A fitted model's guesses for real and hypothetical materials:

[ML-DFT (r2SCAN)] tetragonal Pd4As (space group I-42m, No. 121): absorption of a small sphere in water (400 to 700 nm) = 18.4 μm²/μm³